Neural-network predictions for real and hypothetical materials (not first-principles results)

At the ML-hybrid DFT (HSE06) level, Ti3C2S2 (space group R-3m) shows an estimated E_g of 0.0 eV.
According to ML-hybrid DFT (HSE06), SnTi2HfO4F8 (space group No. 2) has an estimated E_g of 4.9 eV.
According to ML-hybrid DFT (HSE06), Mn2Ba2O4Te (space group No. 62) has an estimated E_g of 2.3 eV.
At the ML-hybrid DFT (HSE06) level, Cs4AgIBr2 (space group P2/m) shows an estimated E_g of 2.8 eV.
According to ML-HSEsol, BrRb26As26I (space group No. 160) has an estimated E_g of 1.5 eV.
At the ML-hybrid DFT (HSE06) level, Ag3RhO6 (space group P21/c) shows an estimated E_g of 0.2 eV.
At the ML-hybrid DFT (HSE06) level, PbSr5P2 (space group No. 140) shows an estimated E_g of 0.0 eV.
At the ML-DD-r²SCANH level, VNa3O4 (space group No. 75) shows an estimated E_g of 7.4 eV.